Approximate values from a learned model for materials that may not exist (not simulated directly):

ML-DFT-r2SCAN run on W3TcAs8 (C2/m) finished: interband ε2 (5 eV) = 18.2
ML-r2SCAN+U and HSE06 run on NaCrSi2O6 (C2/c) finished: highest polar longitudinal frequency = 1164 cm-1
ML-r2SCAN+rVV10, against HSE06's band edges run on Mg4ZnSe5 (R3m), Na on Zn's site finished: defect's deepest level, from the nearer band edge = 0.84 eV
ML-DFT-r2SCAN run on cubic MgZnRuIn (F-43m) finished: elastic constant (C11) = 139 GPa